Machine-learning estimates for materials that may not exist (not first-principles results):

ML-r2SCAN+rVV10 with HSE06 band edges gives Co(0001) on BaF2(111) (fluorite structure) an electron barrier of 3.29 eV. ML-r2SCAN+rVV10 with HSE06 band edges predicts that a lead(001) coating on rutile-structured titanium dioxide (100) has an electron barrier of 0.32 eV. ML-r2SCAN+rVV10 with HSE06 band edges predicts that a gallium(010) coating on magnesium titanate (10−14) has an electron barrier of 1.05 eV. ML-r2SCAN+rVV10 with HSE06 band edges gives a thallium(0001) coating on Al-terminated lithium aluminate (101) an electron barrier of 2.82 eV.